# Properties predicted by machine learning for known or invented materials

crystal	space group	method	remark	estimated band gap [eV]
Ba2MnTiO6	R3m	ML-hybrid DFT (HSE06)	-	3.33
copper carbide CuC5	P3m1	ML-hybrid DFT (HSE06)	-	0.00
praseodymium copper germanide Pr2CuGe2	C2/m	ML-hybrid DFT (HSE06)	4f levels left out	0.00
SiI3 (hexaiododisilane)	R-3	ML-hybrid DFT (HSE06)	-	3.79
LiZnGa4SbAs4	I-4	ML-HSEsol	-	1.18
Ac3LaSiSn8Ge3H4	I4mm	ML-hybrid DFT (HSE06)	-	0.00
TlCrO2(TaO4)	Fddd	ML-hybrid DFT (HSE06)	-	2.68
AgNi2N4F5	P1	ML-hybrid DFT (HSE06)	-	4.11
yttrium cadmium oxide Y4CdO9	P2/c	ML-hybrid DFT (HSE06)	-	4.43
ZnCdRe2SiO11	Ibam	ML-hybrid DFT (HSE06)	-	4.78
ordered RaTe0.75Se0.25	Cmmm	ML-hybrid DFT (HSE06)	-	2.54
protactinium zirconium tungsten oxide PaZrWO6	P-31c	ML-hybrid DFT (HSE06)	-	1.88